Estimates, from a fitted model

ML-estimated atomic volume [Å³]
ErCu2ReO6 | 12.64
Ba4NaAl2B8O18F3 | 11.95
FeHo6Si2 | 24.3
Mg5Dy5Si6Ni12Ru4 | 15.24
Cd3AsI3 | 35.2
LiTbReO4 | 11.77
C6H13S2O9F3 [P-1] | 10.09
Tm2Mg2O5 | 11.67
LiCaNb3Bi2O12 | 12.77
SmNdSi | 27.1
Na2CoSO4Cl | 14.63
LaAs12Ir4 | 18.66
Ba(GdS2)2 [Pnma, no. 62] | 25.7
LaTb2 | 33.3
KBrO2F2 | 17.35
YbP2 | 19.12